At the ML-r2SCAN level, HfZr3Nb3MoC8 (C2/m, #12) shows an elastic shear modulus of 196 GPa.

At the ML-r2SCAN level, BaLi6Pr2CoSe8 (I4/mcm) shows an elastic shear modulus of 28 GPa.

At the ML-r2SCAN+rVV10 level, Ca2Ga3NiB9N14 (P-3, #147) shows an elastic shear modulus of 88 GPa.

According to ML-r2SCAN, Cs5Cu2Ni3Ga5O15 (Imm2) has an elastic shear modulus of 27 GPa.

According to ML-r2SCAN, Mn3Ni4Al (I4/mmm, #139) has an elastic shear modulus of 78 GPa.

At the ML-HSE06 level, Al2Sc7N9 (R-3, #148) shows an elastic shear modulus of 157 GPa.

At the ML-r2SCAN+rVV10 level, Sr3TeS2 (P-3m1, #164) shows an elastic shear modulus of 31 GPa.

At the ML-PBEsol level, Hg3GaS4 (I-42m, #121) shows an elastic shear modulus of 14 GPa.

At the ML-r2SCAN+rVV10 level, Pr2ErH6S6Br3 (P-1) shows an elastic shear modulus of 10 GPa.

At the ML-r2SCAN+U level, AlCr(BS3)2 (R-3) shows an elastic shear modulus of 52 GPa.

According to ML-r2SCAN, HfZr2Se3 (C2/c) has an elastic shear modulus of 57 GPa.

At the ML-r2SCAN level, Ba2Sc5In3S2 (I4/mmm, #139) shows an elastic shear modulus of 25 GPa.

According to ML-r2SCAN, Zr5Cu4Zn (P4/mmm, #123) has an elastic shear modulus of 37 GPa.

According to ML-r2SCAN, ordered Sn0.75Si0.25 (Pmma, #51) has an elastic shear modulus of 32 GPa.

At the ML-r2SCAN level, VScTi3N5 (P63mc) shows an elastic shear modulus of 184 GPa.

According to ML-r2SCAN+U+rVV10, CaMg14CoO16 (Pmmm) has an elastic shear modulus of 124 GPa.